Surrogate-model predictions

crystal  theory  remark  work per unit area to separate the interface into two free surfaces [J/m2]
P63/mmc Zr(0001) on P212121 BaSiO3(001)  surrogate r2SCAN+rVV10  this method failed a lab check: work of separation  1.3